Estimates, from a fitted model

Columns: ML-estimated cell parameter a [nm]; ML-estimated thermal conductivity [W m⁻¹ K⁻¹]; ML-estimated fusion temperature [K]
Er2DySn (Fm-3m) = 0.5701, 9.7, 1763
Sn2Zn2Ce (I4/mmm) = 0.4511, 16.7, 1144
Al4.4Co25.6Cu9.6Fe20.4Ir40 (Fm-3m) = 0.3527, 26.9, 1579
DyAsCO (P4/nmm) = 0.4404, 6.4, 1408
Mn6Ni5Au15 (R32) = 0.4607, 37.4, 1267
SrAsAu (P63/mmc) = 0.4470, 2.02, 1440
PdFe3O (Pm-3m) = 0.3817, 15.3, 1438
SbIF12 (Pa-3) = 0.850, 1.09, 307